| compound | symmetry | system | method | E$_m$ [eV] |
|---|---|---|---|---|
| Bi$_2$F$_2$O$_9$Rb$_2$S$_3$ | No. 8 | interstitial F diffusion, ion charge: -1, path: the easiest | ML-HSE06 on a learned potential's paths | 0.26 |
| BaGa$_3$LiN$_4$ | No. 4 | $\mathrm{V_{N}}$ migration, ion charge: -3, path: the easiest | ML-r2SCAN on a learned potential's paths | 1.50 |
| AsKO$_8$V$_2$ | No. 12 | $\mathrm{Vac_{As}}$ migration, ion charge: 2, path: the easiest | ML-HSE06 on a learned potential's paths | 2.04 |
| Ba$_5$CaO$_6$ | No. 12 | interstitial Ba diffusion, ion charge: 2, path: the easiest | ML-HSE06 on a learned potential's paths | 0.50 |
| Ca2MoO4 | Fd-3m | O migration by the vacancy mechanism, charge: 2, path: the easiest | ML-r2SCAN on a learned potential's paths | 1.02 |
| Ba$_2$O$_{21}$S$_2$Ta$_6$ | No. 12 | interstitial Ba diffusion, ion charge: 2, path: the easiest | ML-HSE06 on a learned potential's paths | 4.12 |
| MgO$_3$Ta | No. 14 | interstitial Ta diffusion, ion charge: 3, path: the easiest | ML-r2SCAN on a learned potential's paths | 1.40 |
| SiSn | No. 194 | interstitial Si diffusion, path: the easiest | ML-r2SCAN on a learned potential's paths | 0.39 |
| V2Al3 | P4/m | V migration by the vacancy mechanism, path: the easiest | ML-r2SCAN on a learned potential's paths | 1.82 |
| MgO$_2$Sn | No. 33 | interstitial Mg diffusion, ion charge: 2, path: the easiest | ML-HSE06 on a learned potential's paths | 0.76 |
| BeS$_2$Zn | No. 8 | interstitial S diffusion, path: the easiest | ML-r2SCAN+rVV10 on a learned potential's paths | 0.34 |
| Ba7Bi4O | C2/m | Ba migration by the vacancy mechanism, charge: 3, path: the easiest | ML-HSE06 on a learned potential's paths | 0.66 |
| Sb$_4$Zr$_3$ | No. 220 | $\mathrm{V_{Zr}}$ migration, path: the easiest | ML-r2SCAN on a learned potential's paths | 1.92 |
| CMgN$_2$ | No. 166 | interstitial Mg diffusion, ion charge: 2, path: the easiest | ML-r2SCAN on a learned potential's paths | 0.26 |
| Mg$_3$Mo$_2$O$_9$ | No. 11 | $\mathrm{V_{Mg}}$ migration, ion charge: 2, path: the easiest | ML-HSE06 on a learned potential's paths | 1.27 |
| AuCu$_2$O$_4$ | No. 12 | $\mathrm{V_{Cu}}$ migration, path: the easiest | ML-r2SCAN on a learned potential's paths | 1.18 |